Q: What does ML-r²SCAN+rVV10 give for rhombohedral BaTiO3(11-20)/tetragonal ZnGa2Se4(100) (remark: this method failed a lab check)?
A: The interface separation energy is 0.47 J m⁻².